Calculated results with some random noise added

formula	system	functional	remark	result
4H-SiC	Cl on C's site next to Sc on Si's site	approximate HSE06	-	binding energy, neutral complex from neutral partners 3.65 eV
baddeleyite-type HfO2	nearest-neighbour configuration of Ca at a site normally held by Hf and Al substituting for Hf	approximate HSE06	-	binding energy (positive if they attract) (Al_Hf(-1) + Ca_Hf(-2) → Al_Hf–Ca_Hf(-3)) -0.07 eV
silicon	Ga on Si's site next to N on Si's site	approximate HSE06	-	pair binding energy for a Fermi level at mid-gap 1.11 eV
Hf0.5Zr0.5O2 in hafnia's polar orthorhombic form, with Hf and Zr in alternate (001) planes	Si on the Hf site beside Al on the Hf site	approximate HSE06	some electrons of Al_Hf–Si_Hf(-3) may be the host's own; some electrons of Si_Hf(-2) may be the host's own	binding energy (positive if they attract) (Al_Hf(-1) + Si_Hf(-2) → Al_Hf–Si_Hf(-3)) 0.49 eV
sapphire (Al2O3)	Ca replacing an Al atom paired with substitutional F on the O sublattice	approximate HSE06	-	binding energy of the 0 complex 1.1 eV